Q: What does an ML model of a dielectric-dependent hybrid + SOC give for the β-Ga$_{2}$O$_{3}$–β-(In$_{x}$Ga$_{1-x}$)$_{2}$O$_{3}$ (x = 0.25) heterointerface, strained to β-Ga$_{2}$O$_{3}$ (010) (remark: this method failed a lab check)?
A: The valence band discontinuity ΔE$_{v}$ (positive if higher in the first layer) is -0.1 eV.